Estimates from a network trained on simulations for known or invented materials (not first-principles results).

Calculations on monoclinic CoMo2Te4 (C2/c) with ML-r2SCAN yield a Curie Weiss temperature of -17 K.